* Zr16As8Pd21Pt3 (C2/m): ML-r²SCAN resistivity times mean free path along worst axis 75 ×10⁻¹⁶ Ω m²
* CaCo2Ni3 (Cmmm): ML-r²SCAN resistivity times mean free path along worst axis 14.9 ×10⁻¹⁶ Ω m²
* NbCr2B6Mo4Ir (P2): ML-r²SCAN resistivity times mean free path along worst axis 26.5 ×10⁻¹⁶ Ω m²
* SrSc4 (P2/m): ML-r²SCAN resistivity times mean free path along worst axis 102 ×10⁻¹⁶ Ω m²
* W2Be3Si (C2/c): ML-r²SCAN resistivity times mean free path along worst axis 26.7 ×10⁻¹⁶ Ω m²
* Sn2NiS3 (Cc): ML-r²SCAN resistivity times mean free path along worst axis 505 ×10⁻¹⁶ Ω m²
* Mg4Hf (I4/mmm): ML-r²SCAN resistivity times mean free path along worst axis 30.3 ×10⁻¹⁶ Ω m²
* NbGe (P4/nmm): ML-r2SCAN+rVV10 resistivity times mean free path along worst axis 20.3 ×10⁻¹⁶ Ω m²
* Ni2CuB2 (P4/mbm): ML-r²SCAN resistivity times mean free path along worst axis 12.9 ×10⁻¹⁶ Ω m²
* CrPd14Co (P4/mmm): ML-r²SCAN resistivity times mean free path along worst axis 9.7 ×10⁻¹⁶ Ω m²
* Ba4Zn3AgSn4Au8 (P1): ML-r²SCAN resistivity times mean free path along worst axis 38.5 ×10⁻¹⁶ Ω m²
* Cu2PPt2 (R-3m): ML-r²SCAN resistivity times mean free path along worst axis 17.6 ×10⁻¹⁶ Ω m²
* YRuAlGe2 (I-4m2): ML-r²SCAN resistivity times mean free path along worst axis 29.6 ×10⁻¹⁶ Ω m²
* CaCuNiTe3 (P1): ML-r²SCAN resistivity times mean free path along worst axis 93 ×10⁻¹⁶ Ω m²
* YAu4P2F (P1): ML-r²SCAN resistivity times mean free path along worst axis 137 ×10⁻¹⁶ Ω m²
* Ti4NbSn5 (P4/mmm): ML-r²SCAN resistivity times mean free path along worst axis 44.7 ×10⁻¹⁶ Ω m²
* Zr7Zn4Ga11Pt3 (I4/mcm): ML-r²SCAN resistivity times mean free path along worst axis 57 ×10⁻¹⁶ Ω m²
* MgPd6Tb2 (C2/m): ML-r²SCAN resistivity times mean free path along worst axis 22.7 ×10⁻¹⁶ Ω m²
* La4Ga2Al3 (C2/m): ML-r²SCAN resistivity times mean free path along worst axis 38.2 ×10⁻¹⁶ Ω m²
* Y4Co2TiZn (R-3m): ML-r²SCAN resistivity times mean free path along worst axis 34.3 ×10⁻¹⁶ Ω m²
* Y8Sn5Sb (I-4): ML-r²SCAN resistivity times mean free path along worst axis 53 ×10⁻¹⁶ Ω m²
* WCo6Sn (P4/mmm): ML-r²SCAN resistivity times mean free path along worst axis 26.1 ×10⁻¹⁶ Ω m²
* Sc2Ga11CoPd (Imm2): ML-r²SCAN resistivity times mean free path along worst axis 29.9 ×10⁻¹⁶ Ω m²
* TaV2Mo (Cmmm): ML-r²SCAN resistivity times mean free path along worst axis 8.3 ×10⁻¹⁶ Ω m²
* Ba11Ga36Au25 (P4/mmm): ML-r²SCAN resistivity times mean free path along worst axis 80 ×10⁻¹⁶ Ω m²
* La3Y3Au4 (Amm2): ML-r²SCAN resistivity times mean free path along worst axis 31.2 ×10⁻¹⁶ Ω m²
* Y2Zn11CrCo3Ir2 (Cm): ML-r²SCAN resistivity times mean free path along worst axis 43.8 ×10⁻¹⁶ Ω m²
* N3Au12Mn (P4/mmm): ML-r²SCAN resistivity times mean free path along worst axis 23.3 ×10⁻¹⁶ Ω m²
* La6MgRh4Au5 (P-1): ML-r²SCAN resistivity times mean free path along worst axis 36.4 ×10⁻¹⁶ Ω m²
* CaNiGe (P4/nmm): ML-r²SCAN resistivity times mean free path along worst axis 21.9 ×10⁻¹⁶ Ω m²
* HfCuIn (Cmcm): ML-r²SCAN resistivity times mean free path along worst axis 28.5 ×10⁻¹⁶ Ω m²
* Ni11B3Au4 (P-6m2): ML-r²SCAN resistivity times mean free path along worst axis 16.8 ×10⁻¹⁶ Ω m²